# Surrogate-model predictions for known or invented materials (not first-principles results)

compound, theory, ΦBn [eV]
Ag(001) on Al2SiO5(101) (andalusite structure), ML-r2SCAN+rVV10 with HSE06 band edges, 2.66
Pt(111) on BaO(001), ML-r2SCAN+rVV10 with HSE06 band edges, 2.10
Bi(0001) on ZrO2(110) (polar orthorhombic hafnia structure), ML-r2SCAN+rVV10 with HSE06 band edges, 2.56
Mg(0001) on ZrSiO4(100), ML-r2SCAN+rVV10 with HSE06 band edges, 1.24